{"compound": "GaAs2", "space_group": "Pa-3", "method": "ML-r2SCAN+rVV10", "ε_2 at 1 eV excluding the intraband (Drude) term": 8}